# Learned estimates of DFT results (not first-principles results)

Au(111)/MoO3(100) by ML-r2SCAN+rVV10 (remark: this method failed a lab check) → work of separation 0.4 J/m²
Ru(0001)/Ti2N(101) by ML-r2SCAN+rVV10 (remark: this method failed a lab check) → work of separation 3.9 J/m²
Al(111)/ZnWO4(010) by ML-r2SCAN+rVV10 (remark: this method failed a lab check) → work of separation 0.9 J/m²
CuAu(101) on TiC(001) (rock salt structure) by ML-r2SCAN+rVV10 (remark: this method failed a lab check) → work of separation 2.1 J/m²
Cd(0001)/BaO-ended BaZrO3(001) by ML-r2SCAN+rVV10 (remark: this method failed a lab check) → work of separation 0.6 J/m²
In(101)/C-ended Ti3AlC(001) by ML-r2SCAN+rVV10 (remark: this method failed a lab check) → work of separation 1.8 J/m²
NiAl(110) on Ga2O3(11−20) (corundum structure) by ML-r2SCAN+rVV10 (remark: this method failed a lab check) → work of separation 1.7 J/m²
Zr(0001)/B-ended NbB2(0001) by ML-r2SCAN+rVV10 (remark: this method failed a lab check) → work of separation 5.9 J/m²
Ga(010)/LiF(110) by ML-r2SCAN+rVV10 (remark: this method failed a lab check) → work of separation 0.4 J/m²
Fe(110)/W2B(101) by ML-r2SCAN+rVV10 (remark: this method failed a lab check) → work of separation 5.0 J/m²
AgMg(110) on Si3N4(0001) (β-silicon nitride structure) by ML-r2SCAN+rVV10 (remark: this method failed a lab check) → work of separation 1.7 J/m²
Sr(111)/TiC(001) by ML-r2SCAN+rVV10 (remark: this method failed a lab check) → work of separation 1.4 J/m²
Cd(0001) on BeAl2O4(100) (olivine structure) by ML-r2SCAN+rVV10 (remark: this method failed a lab check) → work of separation 1.2 J/m²
K(110)/VSi-ended V3Si(001) by ML-r2SCAN+rVV10 (remark: this method failed a lab check) → work of separation 1.1 J/m²
AgMg(110)/Nb2C(0001) by ML-r2SCAN+rVV10 (remark: this method failed a lab check) → work of separation 3.1 J/m²
Os(0001) on SrMoO4(001) (scheelite structure) by ML-r2SCAN+rVV10 (remark: this method failed a lab check) → work of separation 1.0 J/m²
Cu3Au(111) on WO3(−101) (monoclinic tungsten trioxide structure) by ML-r2SCAN+rVV10 (remark: this method failed a lab check) → work of separation 0.6 J/m²
Ru(0001)/Sn-ended Ti2SnC(0001) by ML-r2SCAN+rVV10 (remark: this method failed a lab check) → work of separation 3.6 J/m²
RuAl(110) on Al-ended Ti3AlC2(0001) (312 MAX structure) by ML-r2SCAN+rVV10 (remark: this method failed a lab check) → work of separation 4.0 J/m²
In(101) on YVO4(100) (zircon structure) by ML-r2SCAN+rVV10 (remark: this method failed a lab check) → work of separation 0.5 J/m²
Ir(111)/MgF2(110) by ML-r2SCAN+rVV10 (remark: this method failed a lab check) → work of separation 0.6 J/m²
Ca(111)/Sc2Si2O7(110) by ML-r2SCAN+rVV10 (remark: this method failed a lab check) → work of separation 1.1 J/m²
Na(110)/C-ended W2C(110) by ML-r2SCAN+rVV10 (remark: this method failed a lab check) → work of separation 1.5 J/m²
Zn(0001)/Mo-ended MoB2(0001) by ML-r2SCAN+rVV10 (remark: this method failed a lab check) → work of separation 3.4 J/m²
Na(110) on C(110) (diamond structure) by ML-r2SCAN+rVV10 (remark: this method failed a lab check) → work of separation 1.8 J/m²
CuZn(110)/AlN(10−10) by ML-r2SCAN+rVV10 (remark: this method failed a lab check) → work of separation 1.9 J/m²
Ti(0001)/BaWO4(001) by ML-r2SCAN+rVV10 (remark: this method failed a lab check) → work of separation 2.2 J/m²
Al(111) on CaWO4(001) (scheelite structure) by ML-r2SCAN+rVV10 (remark: this method failed a lab check) → work of separation 0.6 J/m²
CuPd(110)/La2SiO5(100) by ML-r2SCAN+rVV10 (remark: this method failed a lab check) → work of separation 1.1 J/m²
Re(0001) on Ru-ended RuSi(111) (caesium chloride structure) by ML-r2SCAN+rVV10 (remark: this method failed a lab check) → work of separation 4.2 J/m²
Pb(001)/ZnTiO3(10−14) by ML-r2SCAN+rVV10 (remark: this method failed a lab check) → work of separation 0.4 J/m²
Au(111) on O-ended PdCoO2(0001) (delafossite structure) by ML-r2SCAN+rVV10 (remark: this method failed a lab check) → work of separation 1.9 J/m²